Surrogate-model predictions

formula	method	remark	work of separation [J/m²]
TaNi<sub>2</sub> (001) deposited on GaAs (100)	estimated r²SCAN+rVV10	this method failed a lab check: work of separation	2.96
Fm-3m LaN(100) on I4/mcm Ba3SiO5(001)	estimated r²SCAN+rVV10	-	0.72